Estimated by a model fitted to DFT

formula & symmetry & system & functional & result \\
\hline
rutile germanium dioxide & P4$_2$/mnm & pair made of C at the O position and Si at the Ge position & ML-predicted hybrid DFT (HSE06) & binding energy E$_b$ (isolated defects minus complex) for $\mathrm{C_{O}}$ (q = -1) + $\mathrm{Si_{Ge}}$ (q = 0) ⇌ ($\mathrm{C_{O}}$–$\mathrm{Si_{Ge}}$) (q = -1) -0.15 eV \\
diamond-cubic germanium & - & pair made of Be at an interstitial site and Cr at an interstitial site & ML-hybrid DFT (HSE06) & binding energy E$_b$ (isolated defects minus complex) for neutral pair from neutral constituents 1.07 eV \\
α-beryllium oxide & - & pair made of N at the O position and Ti at the Be position & surrogate hybrid DFT (HSE06) & binding energy E$_b$ (isolated defects minus complex) for $\mathrm{N_{O}}$ (q = -1) + $\mathrm{Ti_{Be}}$ (q = +2) ⇌ ($\mathrm{N_{O}}$–$\mathrm{Ti_{Be}}$) (q = +1) 2.97 eV \\
4H-SiC & P63mc & Al on Si's site next to interstitial Na & ML-predicted hybrid DFT (HSE06) & binding energy E$_b$ (isolated defects minus complex) for $\mathrm{Al_{Si}}$ (q = -1) + $\mathrm{Na_{i}}$ (q = +1) ⇌ ($\mathrm{Al_{Si}}$–$\mathrm{Na_{i}}$) (q = 0) 0.63 eV \\
zircon (ZrSiO$_4$) & - & pair made of La at the Si position and Mo at the Zr position & estimated hybrid DFT (HSE06) & binding energy E$_b$ (isolated defects minus complex) for $\mathrm{La_{Si}}$ (q = -1) + $\mathrm{Mo_{Zr}}$ (q = +1) ⇌ ($\mathrm{La_{Si}}$–$\mathrm{Mo_{Zr}}$) (q = 0) 0.81 eV \\
Si2N2O & Cmc21 & Cl on N's site next to O on N's site & ML-estimated hybrid DFT (HSE06) & binding energy E$_b$ (isolated defects minus complex) for E$_F$ = E$_v$ + E$_g$/2 0.09 eV \\
HZO & Pc & pair made of Sc at the Hf position and a vacancy on the Zr sublattice, modeled as an ordered alloy & surrogate hybrid DFT (HSE06) & binding energy E$_b$ (isolated defects minus complex) for neutral pair from neutral constituents 0.74 eV \\
monoclinic zirconia & P2$_1$/c & pair made of Be at the Zr position and a vacancy on the Zr sublattice & ML-predicted hybrid DFT (HSE06) & binding energy E$_b$ (isolated defects minus complex) for $\mathrm{Be_{Zr}}$ (q = 0) + $\mathrm{V_{Zr}}$ (q = 0) ⇌ ($\mathrm{Be_{Zr}}$–$\mathrm{V_{Zr}}$) (q = 0) 1.47 eV \\
rhombohedral lanthanum aluminate & - & pair made of N at the O position and W at the La position & ML-predicted hybrid DFT (HSE06) & binding energy E$_b$ (isolated defects minus complex) for $\mathrm{N_{O}}$ (q = +3) + $\mathrm{W_{La}}$ (q = +3) ⇌ ($\mathrm{N_{O}}$–$\mathrm{W_{La}}$) (q = +6) -0.46 eV \\
HfSiO4 & I41/amd & Ag on Si's site next to a vacancy of Hf & ML-hybrid DFT (HSE06) & binding energy E$_b$ (isolated defects minus complex) for $\mathrm{Ag_{Si}}$ (q = 0) + $\mathrm{V_{Hf}}$ (q = +2) ⇌ ($\mathrm{Ag_{Si}}$–$\mathrm{V_{Hf}}$) (q = +2) 2.06 eV \\
IGZO & P2/m & pair made of a Zn-on-Ga antisite defect and Cr at an interstitial site, modeled as an ordered alloy & ML-estimated hybrid DFT (HSE06) & binding energy E$_b$ (isolated defects minus complex) for $\mathrm{Zn_{Ga}}$ (q = -1) + $\mathrm{Cr_{i}}$ (q = +3) ⇌ ($\mathrm{Zn_{Ga}}$–$\mathrm{Cr_{i}}$) (q = +2) 1.73 eV \\
cuprite (cuprous oxide) & - & pair made of Br at the O position and Ge at the Cu position & ML-hybrid DFT (HSE06) & binding energy E$_b$ (isolated defects minus complex) for neutral pair from neutral constituents 1.27 eV \\